Neural-network predictions for known or invented materials

Ir7CuGe2 in R3m by ML-r2SCAN -> Fermi-surface rms average of v_F 3.84 ×10⁵ m/s
Cs2CaTe2 in Ibam by ML-r2SCAN+rVV10 -> highest lattice vibrational frequency 229 cm^-1
La12Pr15Mg2Zn13 in P2/c by ML-r2SCAN -> ε″(633 nm) 23.2
Ba5BIn6 in Immm by ML-r2SCAN -> stiffness coefficient c44 19.3 GPa
GeSi2H4 in P2_1/c by ML-r2SCAN shifted to the HSE06 gap -> optical absorption edge at 1 μm⁻¹ (direct transitions only) 3.07 eV
YNb6Fe6 in Immm by ML-r2SCAN -> Fermi-level density of states g(E_F) in the presence of SOC 0.78 per eV per atom
Sc9Cu5Ag4Au6 in P4mm by ML-r2SCAN -> electrical resistivity times electron mean free path (ρ·λ) for transport along the best axis 15.4 ×10⁻¹⁶ Ω m²
TaRh2Pt6 in P4_2/mnm by ML-r2SCAN -> bulk modulus B 277 GPa